Estimated by a model fitted to DFT

estimated HSE06 gives niobium at a germanium site beside nitrogen on the oxygen site in quartz-type GeO2 (remark: shallow levels aren't counted) a thermodynamic +2/+1 level above the valence band of 0.78 eV.
surrogate HSE06 gives a single Cd atom replacing In and Al substituting for Ga side by side in InGaZnO4 [P2/m] (an ordered alloy) (remark: shallow levels aren't counted) a +1/0 level, VBM-referenced of 0.1 eV.
estimated HSE06 predicts that Al on the Si site paired with an Al_Si substitution in 4H-SiC (remark: shallow levels aren't counted) has a thermodynamic -1/-2 level above the valence band of 0.83 eV.
surrogate HSE06 predicts that the nearest-neighbour configuration of the P-on-Ge substitution and an extra K atom between lattice sites in diamond-cubic Ge (remark: shallow levels aren't counted) has a +2/0 thermodynamic level (from VBM) of 0.54 eV.
ML-HSE06 gives the F_i defect next to the Na_Zn substitutional defect in zinc-blende ZnS [F-43m] (remark: shallow levels aren't counted) a ε(-1/-2) above the valence band maximum of 1.13 eV.
ML-estimated HSE06 predicts that a Mn atom at an interstitial site beside Zn substituting for Ga in wurtzite GaN (remark: shallow levels aren't counted) has a transition level above valence band (+1/0) of 2.23 eV.
ML-HSE06 gives a nearest-neighbor pair of La replacing a Zr atom and a Ga atom occupying a Zr site in HfZrO4 [Pc] (an ordered alloy) (remark: shallow levels aren't counted) a transition level for 0/-2 relative to the VBM of 1.29 eV.
ML-estimated HSE06 gives W at an Al site beside Sn in place of one Al atom in wurtzite AlN [P63mc] (remark: shallow levels aren't counted) a 0/-1 charge-state transition energy above the VBM of 4.4 eV.
ML-predicted HSE06 predicts that Ag on Cu's site next to interstitial Li in cuprite (Cu2O) (remark: shallow levels aren't counted) has a thermodynamic +1/0 level above the valence band of 1.78 eV.
surrogate HSE06 predicts that Be on Al's site next to Zr on Al's site in zinc-blende AlAs [F-43m] (remark: shallow levels aren't counted) has a ε(0/-1) − E_V of 2.08 eV.
ML-HSE06 gives a potassium atom occupying a tungsten site paired with nitrogen on the selenium site in 2H-WSe2 (remark: shallow levels aren't counted) a thermodynamic -1/-2 level above the valence band of 0.82 eV.
ML-HSE06 gives the Ti_Si substitutional defect directly beside substitutional Si on the O site in sinoite (Si2N2O) (remark: shallow levels aren't counted) a transition level above valence band (+4/+2) of 0.72 eV.
ML-estimated HSE06 gives the O_P-Cr_i pair in zinc-blende GaP (remark: shallow levels aren't counted) a thermodynamic +1/0 level above the valence band of 1.15 eV.
ML-HSE06 gives Re on the Ga sublattice paired with the La_In substitutional defect at nearest-neighbour distance in In0.5Ga0.5As, with In and Ga in alternate (001) planes (the real alloy is mostly random) (remark: shallow levels aren't counted) a +1/0 charge-state transition energy above the VBM of 0.43 eV.
ML-HSE06 predicts that a complex of an Ag_Ti substitution and substitutional F on the O sublattice in rutile (TiO2) (remark: shallow levels aren't counted) has a +1/0 ionization level above the VBM of 0.54 eV.
estimated HSE06 gives the nearest-neighbour pair of Sc at a site normally held by W and one Se atom in place of a host S atom in bulk 2H-WS2 (remark: shallow levels aren't counted) a -1/-2 thermodynamic level (from VBM) of 0.67 eV.